Machine-learning estimates, not calculations

zinc-blende SiGe, B on Ge's site next to Ru on Si's site, an ordered alloy by ML-estimated HSE06 -> energy lowering upon pairing, B_Ge(-1) + Ru_Si(0) → B_Ge–Ru_Si(-1) 0.11 eV
Hf0.5Zr0.5O2 in hafnia's polar orthorhombic form, with Hf and Zr in alternate (001) planes, nearest-neighbor pair of a Zr_O substitution and Fe substituting for Hf by ML-estimated HSE06 -> binding energy of the pair in charge state +3 2.69 eV
monoclinic HfO2, single Li atom replacing Hf paired with the Cu interstitial at nearest-neighbour distance by estimated HSE06 -> equilibrium binding energy at mid-gap 2.46 eV
antiferrodistortive SrTiO3, substitutional Ga on the Sr sublattice next to a vacancy on the Sr site by ML-predicted HSE06 -> complex binding energy for total charge +1 0.24 eV
GaN, defect pair of the N self-interstitial and vanadium in an interstitial position by ML-hybrid DFT (HSE06) -> E_bind for (N_i-vanadium_i)[+] formed from N_i[0] + vanadium_i[+] (> 0 is attractive) 2.24 eV
rutile SnO2 (space group P42/mnm), vacancy left by a missing Sn atom paired with an extra Ni atom between lattice sites at nearest-neighbour distance by ML-HSE06 -> complex binding energy, v_Sn(-3) + Ni_i(+1) → v_Sn–Ni_i(-2) 4.95 eV
monoclinic ZrO2, As on O's site next to Nb on Zr's site by estimated HSE06 -> binding energy (positive if they attract) (Fermi level at mid-gap) 0.8 eV
4H-SiC, nearest-neighbor pair of a Ni_i interstitial and a Cu interstitial by surrogate HSE06 -> binding energy for Cu_i(0) + Ni_i(0) → Cu_i–Ni_i(0) 0.85 eV